Output of a DFT surrogate for known or invented materials (not first-principles results).

[ML-hybrid DFT (HSE06)] ZrLi₂CsF₇ (P2₁2₁2₁): estimated band gap = 8.74 eV
[ML-hybrid DFT (HSE06)] GeHf3 (P42/nmc): estimated band gap = 0.00 eV
[ML-hybrid DFT (HSE06)] Ru₂Mn₂Zn₆Na₂O₁₇ (P6₃/mmc): estimated band gap = 1.55 eV
[ML-hybrid DFT (HSE06)] CdAlGeSbS₃ (Ama2): estimated band gap = 1.38 eV